| Formula | Method | Remark | Hole barrier from the first layer into the second [eV] |
|---|---|---|---|
| Ga$_{0.8125}$Al$_{0.1875}$N/ZnO, coherently strained to (0001)-oriented GaN | ML-HSE06 + SOC | this method failed a lab check | -0.2 |
| Ge0.90625Sn0.09375/GaAs on GaAs(001) | ML-HSE06 + SOC | this method failed a lab check | 0.8 |
| In$_{0.375}$Al$_{0.4375}$Ga$_{0.1875}$As/Ga$_{0.375}$In$_{0.625}$P, coherently strained to (001)-oriented In$_{0.375}$Al$_{0.625}$As | ML-HSE06 + SOC | this method failed a lab check | 0.1 |
| InP$_{0.875}$As$_{0.125}$/InAs, coherently strained to (110)-oriented InAs | ML-HSE06 + SOC | this method failed a lab check | -0.2 |
| InP$_{0.875}$As$_{0.125}$/In$_{0.0625}$Al$_{0.9375}$Sb, coherently strained to (001)-oriented InP | ML-HSE06 + SOC | this method failed a lab check | -0.9 |
| AlAs0.125Sb0.875/InP on In0.625Al0.375As(001) | ML-HSE06 + SOC | this method failed a lab check | 0.7 |
| Ga$_{0.125}$In$_{0.875}$As/CdTe$_{0.125}$S$_{0.875}$, coherently strained to (110)-oriented GaSb | ML-HSE06 + SOC | this method failed a lab check | 0.9 |
| In$_{0.375}$Ga$_{0.625}$As$_{0.125}$Sb$_{0.875}$/In$_{0.4375}$Al$_{0.375}$Ga$_{0.1875}$As, coherently strained to (001)-oriented InP | ML-HSE06 + SOC | this method failed a lab check | 1.1 |